These calculated values have been blurred a little, so none is exact

| formula | case | theory | remark | (0/+2) CTL below the CBM [eV] |
|---|---|---|---|---|
| baddeleyite-type HfO<sub>2</sub> | F–N complex (F<sub>O</sub>–N<sub>i</sub>) | approximate HSE06 | F_O–N_i can rearrange into a lower defect | 3.3 |